Surrogate-model predictions (not calculations).

[ML-r²SCAN with HSE06 band edges] Nb3Ga2 on ZnO(0001) (remark: this method failed a lab check): Schottky barrier Φn = -0.60 eV
[ML-r²SCAN with HSE06 band edges] V3Pt on top of diamond(110) (remark: this method failed a lab check): Schottky barrier Φn = 4.19 eV
[ML-r²SCAN with HSE06 band edges] ZrIr2 on InGaAs2(001) (remark: this method failed a lab check): Schottky barrier Φn = -0.14 eV
[ML-r²SCAN with HSE06 band edges] MgCu2 on top of CdS(0001) (remark: this method failed a lab check): Schottky barrier Φn = -0.13 eV